Task: estimate the ML-r²SCAN with HSE06 band edges result for interstitial H in CaB2C2 (space group I4/mcm) (remark: further charges may be stable).
Answer: transition level above valence band (+1/0) 0.9 eV

Task: estimate the ML-DD-RSH-CAM result for a thulium atom occupying a zinc lattice site in orthorhombic WZnO3F2 (space group Cmcm, no. 63) (remark: further charges may be stable; 4f levels left out).
Answer: transition level above valence band (+1/0) 5.8 eV

Q: What does ML-DD-RSH-CAM give for O vacancy in YZn(PO4)(SO4) (space group I-4m2) (remark: further charges may be stable)?
A: The transition level above valence band (+1/0) is 3.9 eV.

Task: estimate the ML-HSE06 result for an aluminum vacancy defect in hexagonal aluminum orthovanadate (space group P6_3mc, no. 186) (remark: further charges may be stable).
Answer: transition level above valence band (+1/0) 1.5 eV

Task: estimate the ML-HSE06 result for a manganese atom occupying a hafnium lattice site in triclinic HfNa2Si2O7 (space group P-1, no. 2) (remark: further charges may be stable).
Answer: transition level above valence band (+1/0) 0.3 eV

Q: What does ML-r²SCAN with HSE06 band edges give for a native oxygen interstitial in triclinic Mo4U2Rb6O21 (space group P-1, no. 2) (remark: further charges may be stable)?
A: The transition level above valence band (+1/0) is 1.2 eV.

Task: estimate the ML-r²SCAN with HSE06 band edges result for a fluorine atom occupying an oxygen lattice site in orthorhombic VBiCa2O6 (space group Cmc2_1, no. 36) (remark: further charges may be stable).
Answer: transition level above valence band (+1/0) 3.0 eV

Q: What does ML-r²SCAN+rVV10 with HSE06 band edges give for a holmium atom occupying a silver lattice site in monoclinic CdAg2GeTe2Se2 (space group C2, no. 5) (remark: further charges may be stable; 4f levels left out)?
A: The transition level above valence band (+1/0) is 0.7 eV.